Machine-learning estimates, not calculations

According to ML-estimated r2SCAN, Au-site P with an adjacent Au vacancy in Au (space group Fm-3m) (fcc) has a long-range migration barrier of 0.25 eV.

At the ML-HSE06 level, the 0 state of interstitial Zn atoms in α-Al2O3 shows a migration barrier of 1.3 eV.

At the ML-HSE06 level, interstitial chromium diffusion in GaAs (space group F-43m) (zinc-blende, charge +2) shows an energy barrier for diffusion (excluding formation) of 0.75 eV.

According to ML-r2SCAN, interstitial Ge diffusion in Si2N2O (space group Cmc21) (orthorhombic, charge +4) has a kinetic barrier to long-range diffusion of 1.29 eV.

At the ML-estimated r2SCAN level, the 0 state of Zn in interstitial configuration in TiO2 (space group I41/amd) (anatase) shows a diffusion barrier of 0.86 eV.

According to surrogate r2SCAN, the interstitial N atom carrying total charge -3 in GeO2 (space group P3121) (α-quartz) has a hopping barrier for long-range diffusion of 1.62 eV.

According to surrogate r2SCAN, the Mn_N–V_N complex in rock-salt TiN has a hopping barrier for long-range diffusion of 3.63 eV.

At the ML-r2SCAN level, Sr on the Cd site paired with a Cd vacancy in the -2 charge state in zinc-blende CdTe shows a long-range migration barrier of 1.55 eV.

At the ML-estimated r2SCAN level, migration of interstitial Bi in MgO (space group Fm-3m) (rock-salt, charge +3) shows a long-range migration barrier of 2.31 eV.

At the ML-estimated HSE06 level, Mn hopping via vacancies in Y2O3 (space group Ia-3) (bixbyite, on Y's site, paired with a vacancy of Y, charge +1) shows an activation energy for migration of 2.91 eV.

According to ML-estimated r2SCAN, interstitially diffusing N in the -1 charge state in Cu2O (space group Pn-3m) (cuprite) has a migration energy of 0.9 eV.

According to estimated r2SCAN, Cd_C + V_C complex in the -2 charge state in SiC (3C) has a migration enthalpy of 5.01 eV.